{"formula": "La4P2Se", "sg": "R-3m, No. 166", "xc": "ML-r2SCAN+rVV10", "predicted bandgap energy [eV]": 0.00}
{"formula": "(100) LaCrO3 surface", "sg": "Pnma, No. 62", "xc": "ML-r2SCAN meta-GGA", "IP [eV]": 4.85}
{"formula": "TaMn6Cu", "sg": "R3m, No. 160", "xc": "ML-r2SCAN meta-GGA", "K_0 [GPa]": 88}
{"formula": "(-113) C9H23N3Si surface", "sg": "P-1, No. 2", "xc": "ML-r2SCAN+rVV10", "IP [eV]": 4.46}
{"formula": "Ba3Mg6ZnO10", "sg": "Pbca, No. 61", "case": "temperature: 300 K", "xc": "ML-r2SCAN+U", "lattice thermal conductivity κ_l in the absence of isotopic disorder [W m⁻¹ K⁻¹]": 2.37}
{"formula": "ZnAl2S4 (100)/GaAs (110) stack", "xc": "ML-r2SCAN+rVV10 with HSE06 band edges", "valence band discontinuity ΔE_v (positive if higher in the film) [eV]": -2.03}
{"formula": "amorphous Cu57La43 oxide", "xc": "ML-r2SCAN meta-GGA", "remark": "a learned potential made the glass", "ε(0)": 19.4}
{"formula": "Zn4Si9Sn8Ge3", "sg": "Pm, No. 6", "xc": "ML-r2SCAN meta-GGA", "K_0 [GPa]": 66}
{"formula": "crystalline CuTi on amorphous ZrO2", "xc": "ML-r2SCAN meta-GGA", "remark": "a learned potential made the glass; this method failed a lab check", "Φ_m,eff [eV]": 3.70}
{"formula": "amorphous Si26B37N37 (at.%, mass density 2.855 g cm⁻³)", "xc": "ML-r2SCAN+rVV10", "remark": "a learned potential made the glass", "ΔE_form [eV per atom]": -0.51}
{"formula": "SrSiO3", "sg": "I4/mcm, No. 140", "case": "carbon substituting for oxygen", "xc": "ML-r2SCAN with HSE06 band edges", "remark": "further charges may be stable", "(+1/0) defect level above the top of the valence band [eV]": 2.41}
{"formula": "In0.25Al0.125Ga0.625N/In0.25Al0.75N on GaN(10−10)", "xc": "ML-HSE06 + spin-orbit coupling", "remark": "this method failed a lab check", "valence band discontinuity ΔE_v (positive if higher in the first layer) [eV]": 0.33}
{"formula": "HfZr2CrSi2Pt16", "sg": "R3m", "xc": "ML-r2SCAN meta-GGA", "ħω_p [eV]": 2.49}
{"formula": "AlInP2 (100) [zincblende (110)]/SnO2 (101) interface, lattice match 3", "xc": "ML-r2SCAN+rVV10", "remark": "this method failed a lab check", "work of separation [J m-2]": 1.82}
{"formula": "Pt (001) coating on N-terminated MoN (11−20)", "xc": "ML-r2SCAN+rVV10", "remark": "this method failed a lab check", "work of separation [J m-2]": 2.26}
{"formula": "Ag7Te2Cl3", "sg": "Cmc21", "xc": "ML-r2SCAN meta-GGA", "shear modulus G [GPa]": 7.8}
{"formula": "Ti3Pd5 on InGaP2(001)", "xc": "ML-r2SCAN with HSE06 band edges", "remark": "this method failed a lab check", "Schottky barrier Φ_n [eV]": 0.77}
{"formula": "BaSe2", "sg": "Pnnm, No. 58", "xc": "ML-r2SCAN meta-GGA", "predicted bandgap energy [eV]": 1.27}
{"formula": "amorphous Ge67As17Se16", "xc": "ML-r2SCAN+D3", "remark": "a learned potential made the glass", "predicted E_g (without band tails) [eV]": 1.26}
{"formula": "CsAgSe", "sg": "P4/nmm", "xc": "ML-r2SCAN meta-GGA", "formation energy per atom [eV per atom]": -0.82}
{"formula": "Na2PtO3", "sg": "Fddd, No. 70", "case": "neutral oxygen monovacancy, under oxygen-rich conditions", "xc": "ML-r2SCAN meta-GGA", "formation energy [eV]": 2.89}
{"formula": "GaSb/AlxGa1−xSb (x = 0.125) interface, (001) orientation, at the in-plane lattice constant of In0.55Ga0.45As", "xc": "ML-HSE06 + spin-orbit coupling", "remark": "this method failed a lab check", "conduction band discontinuity ΔE_c (positive if higher in the second layer) [eV]": 0.01}
{"formula": "Lu2CClF", "sg": "P3m1, No. 156", "xc": "ML-r2SCAN+rVV10", "electron effective mass m* [m_0]": 0.54}
{"formula": "KGdP4O12", "sg": "C2/c, No. 15", "xc": "ML-r2SCAN meta-GGA", "high-frequency dielectric constant ε_∞ (r2SCAN)": 2.57}